# Estimates from a network trained on simulations for real and hypothetical materials (not first-principles results)

At the ML-r2SCAN+rVV10 level, sulfur tetrabromide (space group P212121) shows a mean phonon frequency of 132 cm-1.
At the ML-r2SCAN+U level, Ra3Ca2NiO9 (space group P-3m1) shows a mean phonon frequency of 268 cm-1.
At the ML-r2SCAN level, Rb3BaPu3Al2F23 (space group C2/m) shows a mean phonon frequency of 257 cm-1.
At the ML-r2SCAN+rVV10 level, Cs6Hf2S4Se8ThZn3 (space group P-1) shows a mean phonon frequency of 128 cm-1.
At the ML-r2SCAN level, Ac3O11TaV2 (space group P-1) shows a mean phonon frequency of 326 cm-1.
At the ML-r2SCAN level, CaCo2Ge2 (space group I4/mmm) shows a mean phonon frequency of 192 cm-1.
At the ML-r2SCAN level, SrYCsSe2S (space group Cmcm) shows a mean phonon frequency of 127 cm-1.
At the ML-r2SCAN level, Al3GeNi3Si10 (space group I4mm) shows a mean phonon frequency of 277 cm-1.